# ML estimates for known or invented materials (not calculations)

[ML-DFT-HSE06] Al₇BN₈ in #8, Mo_Al center (remark: further charges may be stable): transition level above valence band (0/-1) = 4.09 eV
[ML-r2SCAN+rVV10] C8H16F4O2Te in Cm: predicted band gap = 4.80 eV
[ML-r2SCAN+rVV10] Sn₁₁H₁₁NO₃S₂ in #2: energy of formation = -0.41 eV per atom
[ML-HSE06+SOC] GaSb/Hg₀.₃₇₅Mg₀.₆₂₅Se₀.₈₁₂₅Te₀.₁₈₇₅ heterostructure on Al₀.₁₂₅Ga₀.₈₇₅As₀.₇₅Sb₀.₂₅(001) (remark: this method failed a lab check): hole barrier from the first layer into the second = 1.48 eV